Output of a DFT surrogate for real and hypothetical materials (not first-principles results):

| Compound | Space group | System | Theory | Remark | Result |
|---|---|---|---|---|---|
| Y5Sc3S8 | R-3m, #166 | - | ML-hybrid DFT (HSE06) | - | predicted energy band gap 0.0 eV |
| InP/Al0.1875Ga0.8125Sb on In0.9375Al0.0625As0.4375Sb0.5625(001) | - | - | ML-HSE06+SOC | this method failed a lab check | valence band offset ΔEv (positive if lower in Al0.1875Ga0.8125Sb) -0.6 eV |
| YVMnAl2 | I-4m2, #119 | - | ML-DFT (r2SCAN) | - | formation energy -0.3 eV atom⁻¹ |
| rhenium | P63/mmc, #194 | dilute Al dopant | ML-DFT (r2SCAN) | - | heat of solution with respect to the pure elemental solute -0.2 eV |